Surrogate-model predictions

orthorhombic Cu3Al (001)/cubic FeNi3 (111) stack
functional: estimated r2SCAN+rVV10
ideal work of separation: 4.1 J/m^2

tetragonal Sn (101)/monoclinic MoO2 (100) stack
functional: estimated r2SCAN+rVV10
ideal work of separation: 0.8 J/m^2

CoAl (110)/ilmenite-type ZnTiO3 (0001) interface
functional: estimated r2SCAN+rVV10
remark: this method failed a lab check: a work of adhesion's change between two substrates
ideal work of separation: 1.1 J/m^2

hexagonal Zn (0001)/cubic ThTe (111) stack
functional: estimated r2SCAN+rVV10
ideal work of separation: 1.8 J/m^2

hexagonal MnBi (10-10)/tetragonal InGaSb2 (001) [zincblende (100)] stack
functional: estimated r2SCAN+rVV10
remark: this method failed a lab check: work of separation
ideal work of separation: 0.8 J/m^2

hexagonal Ru (0001)/trigonal InSiTe3 (0001) stack
functional: estimated r2SCAN+rVV10
remark: this method failed a lab check: work of separation
ideal work of separation: 1.8 J/m^2

Pm-3m MgAg(100) on R-3m PtTe(0001)
functional: estimated r2SCAN+rVV10
ideal work of separation: 1.2 J/m^2

tetragonal PdHg (110)/cubic CdF2 (110) stack
functional: estimated r2SCAN+rVV10
remark: this method failed a lab check: work of separation
ideal work of separation: 0.7 J/m^2

cubic YbIn (111)/tetragonal CoGa3 (001) stack
functional: estimated r2SCAN+rVV10
ideal work of separation: 2.5 J/m^2

Rh (111)/B-terminated aluminium diboride-type MgB2 (10−14) interface
functional: estimated r2SCAN+rVV10
remark: this method has passed no lab check, and failed one on pairs that react
ideal work of separation: 4 J/m^2

Pt3Sn (111)/rock salt-type TiC (110) interface
functional: estimated r2SCAN+rVV10
remark: this method has passed no lab check, and failed one on pairs that react
ideal work of separation: 3.8 J/m^2

hexagonal Re (10-10)/orthorhombic PtGe (011) stack
functional: estimated r2SCAN+rVV10
ideal work of separation: 3.1 J/m^2

tetragonal Cr5B3 (001)/orthorhombic Ti6Ge5 (010) stack
functional: estimated r2SCAN+rVV10
ideal work of separation: 4.9 J/m^2

orthorhombic LaInO3 (001)/tetragonal CuInSe2 (110) stack
functional: estimated r2SCAN+rVV10
ideal work of separation: 1.2 J/m^2

P63mc InN(11-20) on Fm-3m CsF(110)
functional: estimated r2SCAN+rVV10
ideal work of separation: 0.7 J/m^2

I41/a SrZnF4(001) on Fd-3m La2Sn2O7(100)
functional: estimated r2SCAN+rVV10
ideal work of separation: 0.9 J/m^2

SiC (111)A (F-43m)/rhombohedral CuGaO2 (01-12) stack
functional: estimated r2SCAN+rVV10
ideal work of separation: 2.4 J/m^2

hexagonal Tc (10-11)/tetragonal Nb3B2 (100) stack
functional: estimated r2SCAN+rVV10
ideal work of separation: 5.3 J/m^2

P4/mbm Hf3Ge2(100) on P63mc MgTe(10-10)
functional: estimated r2SCAN+rVV10
remark: this method failed a lab check: work of separation
ideal work of separation: 1.3 J/m^2

cubic LaPd3 (110)/cubic PrMg2 (110) stack
functional: estimated r2SCAN+rVV10
ideal work of separation: 3.1 J/m^2

trigonal NiTe2 (0001)/trigonal BaMg2P2 (0001) stack
functional: estimated r2SCAN+rVV10
remark: this method failed a lab check: work of separation
ideal work of separation: 0.6 J/m^2

Be(0001) on TiB(210) (FeB structure)
functional: estimated r2SCAN+rVV10
remark: this method has passed no lab check, and failed one on pairs that react
ideal work of separation: 3.6 J/m^2

cubic TiRu (110)/tetragonal Pt2Si (100) stack
functional: estimated r2SCAN+rVV10
ideal work of separation: 4.1 J/m^2

tetragonal BaHCl (001)/cubic Rb2O (100) stack
functional: estimated r2SCAN+rVV10
ideal work of separation: 0.2 J/m^2